Please note that all values here are machine-learned estimates of the indicated method's results, not actual calculations or measurements. Some random noise has been added.

Our estimated r2SCAN estimate of the segregation energy for the Sb-on-Ge substitution at the interface between Zr5Ge3 and Ge(110) (remark: an idealized interface) is -1.4 eV.
Using estimated r2SCAN+rVV10, we find that the relaxed adhesion energy (work per area to split the interface, minimized over which surface keeps the impurity) for the Re(0001)/MoC(10-10) (tungsten carbide structure) junction incorporating O at an areal density of 4.9 nm^-2 (remark: this method has passed no lab check, and failed one on pairs that react) is about 2.8 J/m².
Checked the estimated HSE06 binding energy (neutral pair relative to its separate neutral parts, positive if bound) for ZnSe (F-43m) containing S substituting for Se and the P-on-Zn substitution as nearest neighbours and got 0.80 eV.
As for a single Hf interstitial and substitutional Pd on the Ge site on neighbouring sites in SiGe, ordered as zinc blende (the real alloy is random), the neutral-state binding energy with estimated HSE06 comes out at 1.82 eV.
